These calculated values have been blurred a little, so none is exact.

Here the 2D migration barrier in the (0 0 1) plane for Clᵢ diffusion in tetragonal ZrO₂ (P4₂/nmc, q = -1) (remark: The r2SCAN search in the smaller supercell gave a path whose top lies 0.7 eV above this path's highest saddle in that same cell; With this defect the whole of the smaller supercell can distort from the tetragonal structure, and fall in r2SCAN by 1.8 eV; The lowest form's or the saddle's largest moves, in the smaller cell and then in HSE06, add up to over 0.8 Å, so HSE06's value is less sure) is given by approximate HSE06 as about 1.13 eV.
The value we adopt for the approximate r2SCAN 2D migration barrier in the (0 0 1) plane of Clᵢ diffusion in GaN (q = -1) is 1.35 eV.
Based on approximate r2SCAN, the E_mig along [0 0 1] for Arᵢ diffusion in β-Si₃N₄ (P6₃/m, q = 0) is estimated at about 0.23 eV.
For Znᵢ diffusion in rhombohedral YOF (R3̄m, q = 0), the approximate HSE06 2D migration barrier in the (0 0 1) plane is 0.32 eV.
